Machine-learning estimates for known or invented materials:

Zr3F4V7 (C2/m); ML-r²SCAN; bulk modulus B 121 GPa
NaLiGeTe2 (P-6m2); ML-r2SCAN+rVV10; hole effective mass mp* 0.7 m0